Machine-learning estimates, not calculations

We ran estimated r2SCAN on Cl on interstitial sites, q = +1 in hexagonal La2O3 and found that its kinetic barrier to long-range diffusion is 1.08 eV.
We ran surrogate r2SCAN on N interstitial carrying total charge -3 in SnO (tetragonal) and found that its diffusion barrier is 1.24 eV.
We ran ML-predicted r2SCAN on migration of interstitial Nb in MgO (Fm-3m) (rock-salt, charge 0) and found that its long-range migration barrier is 0.98 eV.
We ran surrogate r2SCAN on the 0 state of He on interstitial sites in tetragonal ZrO2 and found that its long-range migration barrier is 1.26 eV.
When the interstitial Cu atom in charge state 0 in SiC (P63mc) (4H) is calculated with ML-HSE06, the migration barrier is 1.25 eV.
When Nb_Y + V_Y complex in the -2 charge state in YOF (rhombohedral) is calculated with estimated r2SCAN, the migration barrier is 3.29 eV.
When diffusing Ga interstitials carrying total charge +3 in Y3Al5O12 (Ia-3d) (garnet) is calculated with ML-estimated r2SCAN, the migration energy is 0.87 eV.
We ran ML-estimated r2SCAN on the Co interstitial with charge +2 in rutile GeO2 and found that its migration energy is 0.51 eV.